Surrogate-model predictions

{"formula": "diamond cubic Si", "sg": "Fd-3m", "case": "S on Si's site next to interstitial vanadium (V, which isn't a vacancy)", "xc": "ML-estimated HSE06", "pair binding energy (positive if bound) for (S_Si–vanadiumᵢ)⁰ formed from S_Si⁰ + vanadiumᵢ⁰ [eV]": 1.65}
{"formula": "HfSiO4", "sg": "I41/amd", "case": "As on O's site next to Y on Hf's site", "xc": "ML-predicted HSE06", "pair binding energy (positive if bound) for (As_O–Y_Hf)²⁻ formed from As_O⁻ + Y_Hf⁻ [eV]": -0.44}
{"formula": "bixbyite In₂O₃", "sg": "Ia3̄, No. 206", "case": "Cu_In-Ti_In complex", "xc": "ML-estimated HSE06", "pair binding energy (positive if bound) for (Cu_In–Ti_In)⁺ formed from Cu_In⁰ + Ti_In⁺ [eV]": 0.2}
{"formula": "zinc-blende ZnS", "sg": "F4̄3m, No. 216", "case": "Si_Zn-Clᵢ complex", "xc": "surrogate HSE06", "pair binding energy (positive if bound) for (Si_Zn–Clᵢ)⁻ formed from Si_Zn⁰ + Clᵢ⁻ [eV]": 0.62}
{"formula": "zinc-blende AlAs", "case": "La_Al-P_As complex", "xc": "ML-predicted HSE06", "pair binding energy (positive if bound) for (La_Al–P_As)⁰ formed from La_Al⁰ + P_As⁰ [eV]": 0.21}
{"formula": "cubic InP", "sg": "F4̄3m, No. 216", "case": "F_P-Oᵢ complex", "xc": "ML-predicted HSE06", "pair binding energy (positive if bound) for neutral defects [eV]": 0.9}
{"formula": "HfO2", "sg": "Pca21", "case": "Lu on Hf's site next to Sc on Hf's site", "xc": "ML-estimated HSE06", "pair binding energy (positive if bound) for Fermi energy at the conduction band edge [eV]": -0.15}
{"formula": "beta-Si₃N₄", "sg": "P6₃/m, No. 176", "case": "As_N-Se_N complex", "xc": "surrogate HSE06", "pair binding energy (positive if bound) for (As_N–Se_N)⁻ formed from As_N⁰ + Se_N⁻ [eV]": 0.41}
{"formula": "low quartz (SiO₂)", "case": "Liᵢ-Liᵢ complex", "xc": "ML-estimated HSE06", "pair binding energy (positive if bound) for neutral defects [eV]": 3.75}
{"formula": "ZrSiO4", "sg": "I41/amd", "case": "interstitial Cr next to interstitial Ni", "xc": "ML-predicted HSE06", "pair binding energy (positive if bound) for (Crᵢ–Niᵢ)³⁺ formed from Crᵢ²⁺ + Niᵢ⁺ [eV]": -0.44}
{"formula": "Cu₂O", "sg": "Pn3̄m, No. 224", "case": "Ge_Cu-Mg_Cu complex", "xc": "ML-HSE06", "pair binding energy (positive if bound) for (Ge_Cu–Mg_Cu)⁺ formed from Ge_Cu⁰ + Mg_Cu⁺ [eV]": 0.3}
{"formula": "beta-Ga₂O₃", "case": "Ge_Ga-Se_O complex", "xc": "ML-predicted HSE06", "pair binding energy (positive if bound) for (Ge_Ga–Se_O)⁺ formed from Ge_Ga⁺ + Se_O⁰ [eV]": -0.07}
{"formula": "HfZrO₄", "sg": "Pc, No. 7", "case": "S_O-Si_Hf complex, compositionally ordered alloy", "xc": "ML-predicted HSE06", "pair binding energy (positive if bound) for Fermi level at the host's own trapped hole's level [eV]": 2.63}
{"formula": "zinc-blende GaAs", "sg": "F4̄3m, No. 216", "case": "Zr_Ga-V_As complex", "xc": "estimated HSE06", "pair binding energy (positive if bound) for Fermi energy at mid-gap [eV]": 0.68}
{"formula": "wurtzite GaN", "sg": "P6₃mc, No. 186", "case": "O_N-Beᵢ complex", "xc": "ML-HSE06", "pair binding energy (positive if bound) for (O_N–Beᵢ)⁺ formed from O_N⁺ + Beᵢ²⁺ + 2 e⁻ [eV]": 0.04}
{"formula": "4H-SiC", "sg": "P6₃mc, No. 186", "case": "Al_Si-Cl_C complex", "xc": "ML-predicted HSE06", "pair binding energy (positive if bound) for (Al_Si–Cl_C)²⁺ formed from Al_Si⁻ + Cl_C³⁺ [eV]": 2.08}